Surrogate-model predictions

ML-estimated r²SCAN+rVV10 predicts that I41/amd Mo2N(001) on Pm-3m YZn(100) has a work of separation of 2.9 J/m2.
ML-estimated r²SCAN+rVV10 predicts that Fm-3m Rh2P(111) on P-31c Ti3O(0001) has a work of separation of 4.5 J/m2.